Task: estimate the ML-hybrid DFT (HSE06) result for the (010) surface of LaSm2TaO7 in Cmcm (from the bulk band edges) (remark: 4f levels left out).
Answer: electron affinity χ 1.78 eV

Task: estimate the ML-hybrid DFT (HSE06) result for the (10-12) surface of Ca2MgS3 in P-3m1 (from the bulk band edges).
Answer: electron affinity χ 1.92 eV

Task: estimate the ML-hybrid DFT (HSE06) result for the (210) surface of Ba3LaP3 in P213 (from the bulk band edges).
Answer: electron affinity χ 1.46 eV

Q: What does ML-r2SCAN+rVV10 give for the (122) facet of thallium bismuth chloride Tl3BiCl6 in P4_2/m, #84 (from the bulk band edges)?
A: The electron affinity χ is 3.42 eV.

Q: What does ML-r2SCAN+rVV10 give for the (021) facet of magnesium zinc selenide MgZn2Se3 in Imm2, #44 (from the bulk band edges)?
A: The electron affinity χ is 3.88 eV.

Q: What does ML-r2SCAN+rVV10 give for a (001)-oriented C6H3K2N3O7 surface in Cc, #9 (from the bulk band edges)?
A: The electron affinity χ is 3.20 eV.

Q: What does ML-DFT (r2SCAN) give for the (001) surface of SrTiO3 in P-1 (from the bulk band edges)?
A: The electron affinity χ is 1.38 eV.

Q: What does ML-hybrid DFT (HSE06) give for a (011)-oriented La2SSe2 surface in Immm, #71 (from the bulk band edges)?
A: The electron affinity χ is 3.63 eV.

Task: estimate the ML-hybrid DFT (HSE06) result for the (10-1) facet of strontium manganese tin oxide Sr4MnSn5O16 in C2/m, #12 (from the bulk band edges).
Answer: electron affinity χ 3.48 eV

Q: What does ML-DFT (r2SCAN) give for a (001)-oriented Ba3(CO3)F4 surface in Pnma, #62 (from the bulk band edges)?
A: The electron affinity χ is -0.51 eV.

Q: What does ML-r2SCAN+rVV10 give for the (110) surface of Zn2Sn2As3Sb in C2 (from the bulk band edges)?
A: The electron affinity χ is 4.58 eV.

Task: estimate the ML-DFT (r2SCAN) result for a (312)-oriented Sr2SiO3 surface in Imm2, #44 (from the bulk band edges).
Answer: electron affinity χ 1.52 eV

Q: What does ML-hybrid DFT (HSE06) give for the (011) surface of MgNiS2O8 in Amm2 (from the bulk band edges)?
A: The electron affinity χ is 4.02 eV.

Task: estimate the ML-hybrid DFT (HSE06) result for the (130) surface of Ba2BeAs2 in Cmc21 (from the bulk band edges).
Answer: electron affinity χ 1.91 eV

Task: estimate the ML-hybrid DFT (HSE06) result for the (100) facet of silver plutonium fluoride Ag3PuF7 in Cm, #8 (from the bulk band edges).
Answer: electron affinity χ 4.82 eV

Q: What does ML-r2SCAN+rVV10 give for the (100) surface of In3GaO6 in Pna21 (from the bulk band edges)?
A: The electron affinity χ is 4.81 eV.

Q: What does ML-DFT (r2SCAN) give for the (111) facet of alumotantite (AlTaO4) (from the bulk band edges)?
A: The electron affinity χ is 3.72 eV.

Task: estimate the ML-hybrid DFT (HSE06) result for a (100)-oriented TaH4AsO2 surface in P2_1/c, #14 (from the bulk band edges).
Answer: electron affinity χ 2.58 eV

Task: estimate the ML-DFT (r2SCAN) result for the (010) facet of barium molybdenum oxide Ba3MoO6 in P2_1/c, #14 (from the bulk band edges).
Answer: electron affinity χ 2.87 eV

Task: estimate the ML-DFT (r2SCAN) result for a (010)-oriented ordered Ca2Hf0.5Zr0.5O4 surface in Pbam, #55 (from the bulk band edges).
Answer: electron affinity χ 0.71 eV

Q: What does ML-hybrid DFT (HSE06) give for the (10-11) facet of rubidium thallium chloride Rb3Tl2Cl9 in R-3c, #167 (from the bulk band edges)?
A: The electron affinity χ is 4.77 eV.

Task: estimate the ML-DFT (r2SCAN) result for a (10-1)-oriented Sr3Te4O11 surface in P-1, #2 (from the bulk band edges).
Answer: electron affinity χ 2.09 eV

Q: What does ML-DFT (r2SCAN) give for a (100)-oriented KSbO(OH)4 surface in P4/m, #83 (from the bulk band edges)?
A: The electron affinity χ is 2.48 eV.

Task: estimate the ML-DFT (r2SCAN) result for the (201) facet of Na2CrO2(SrO4) in C2/m, #12 (from the bulk band edges).
Answer: electron affinity χ 3.81 eV